Estimated by a model fitted to DFT

hexagonal K$_{3}$P(0001) on an orthorhombic Ge$_{2}$ON$_{2}$(110) substrate
functional: ML-r2SCAN+rVV10
ideal work of separation: 1.6 J/m^2

Imm2 Cu2GeTe3(121) on I-4 InPS4(100)
functional: ML-r2SCAN+rVV10
remark: this method failed a lab check: work of separation
ideal work of separation: 0.6 J/m^2